Surrogate-model predictions

Ta (100) [Im$\bar{3}$m] on a Nb$_5$Si$_3$ (110) [I4/mcm] substrate
functional: surrogate r2SCAN+rVV10
work of separation: 4.3 J m⁻²

Y$_2$BiO$_2$ (101) [I4/mmm] on a RhTe (10$\bar{1}$0) [P6$_3$/mmc] substrate
functional: surrogate r2SCAN+rVV10
work of separation: 0.8 J m⁻²

YCo$_5$ (10$\bar{1}$0) [P6/mmm] on a Ru (10$\bar{1}$0) [P6$_3$/mmc] substrate
functional: surrogate r2SCAN+rVV10
work of separation: 4.5 J m⁻²

Na (111) [Im$\bar{3}$m] on a Th$_3$N$_4$ (0001) [R$\bar{3}$m] substrate
functional: surrogate r2SCAN+rVV10
remark: this method failed a lab check: work of separation
work of separation: 0.6 J m⁻²

NiSi (001) [Pnma] on a FePt (001) [P4/mmm] substrate
functional: surrogate r2SCAN+rVV10
work of separation: 4.7 J m⁻²

TbMg (100) [Pm$\bar{3}$m] on a Rh$_2$P (100) [Fm$\bar{3}$m] substrate
functional: surrogate r2SCAN+rVV10
work of separation: 4.6 J m⁻²

Pm-3m VIr3(111) on R3m MoS2(0001)
functional: surrogate r2SCAN+rVV10
remark: this method failed a lab check: work of separation
work of separation: 1.7 J m⁻²

V$_3$B$_4$ (001) [Immm] on a LaRh (010) [Cmcm] substrate
functional: surrogate r2SCAN+rVV10
work of separation: 2.8 J m⁻²